ML estimates for materials that may not exist (not first-principles results)

Formula; Space group; Case; Method; Remark; Result
Yb2O2(SO4); C2/c, monoclinic; -; ML-HSE06; -; electronic contribution to the dielectric constant 3.32
junction between CaGe0.25Sn0.75O3 and AgNb0.5Ta0.5O3, strained to PbZr0.25Ge0.75O3 (001); -; -; an ML model of a dielectric-dependent hybrid + SOC; this method failed a lab check; valence band discontinuity ΔEv (positive if higher in CaSn0.75Ge0.25O3) -1.39 eV
aragonite-type PrBO3; -; Mg_Pr; ML-r2SCAN with HSE06 band edges; "further charges may be stable; 4f levels left out"; (0/−1) CTL above the VBM 1.14 eV
C10H14N8NiO2; C2/m, monoclinic; -; ML-r2SCAN+rVV10; -; estimated energy gap 2.99 eV
BaGeTeO6; P-6c2; Al on Ge's site; ML-DD-RSH-CAM; further charges may be stable; (0/−1) CTL above the VBM 2.72 eV
TaRuAs; Pnma; -; ML-r2SCAN; -; G 87 GPa
Co2TeO6; R-3; -; ML-r2SCAN+U; -; G 53 GPa
LaAs; P63mc, hexagonal; C_La; ML-DD-RSH-CAM; further charges may be stable; (+1/0) CTL above the VBM 0.76 eV
K3ScBi2S6; C2/m, monoclinic; -; ML-r2SCAN+rVV10; -; mh* 0.91 m0
ScMnNi(113); P-4m2, tetragonal; -; an ML model of the study of adsorption in HSE06 (starting from r2SCAN's structures); -; energy of adsorption of HCOO from the Heyd–Scuseria–Ernzerhof (HSE06) functional -3.62 eV
C10H6Ti2O2; P-1; -; ML-r2SCAN+rVV10; -; E_form -0.44 eV per atom
Zr6Al6V18Cd6C13; P4/mmm, tetragonal; -; ML-r2SCAN; -; E_form -0.54 eV per atom
GaPO4; P3121, trigonal; Hf_Ga, under the most favorable growth conditions for the defect; ML-r2SCAN with HSE06 band edges; further charges may be stable; formation energy (EF = Eg/2) 0.68 eV
TiNbV2O9Cl; P4/n, tetragonal; 300 K; ML-r2SCAN+rVV10; -; lattice thermal conductivity κ_pure of isotopically pure material 3.5 W/mK
NdSbO4; C2/c, monoclinic; -; ML-r2SCAN; 4f levels left out; estimated energy gap 3.23 eV
AgMg(110) on LiYF4(101) (scheelite structure); -; -; ML-r2SCAN+rVV10 with HSE06 band edges; -; Schottky barrier to the conduction band 2.92 eV